Estimates, from a fitted model

Rb7CaY2B15O30 (space group R32) exhibits an ML-estimated lattice parameter a of 1.27 nm.

Panel (b): the neodymium tin oxide NdSnO2 [#166], room-temperature ML-estimated lattice parameter a 3.796 angstroms.